Predictions of a model fitted to DFT for known or invented materials (not first-principles results).

When the PbSnO3/KSb0.5Ta0.5O3 heterojunction grown on SrSnO3(001) is calculated with an ML model of a dielectric-dependent hybrid + SOC (remark: this method failed a lab check), the conduction-band edge of KTa0.5Sb0.5O3 above that of PbSnO3 is 0.78 eV.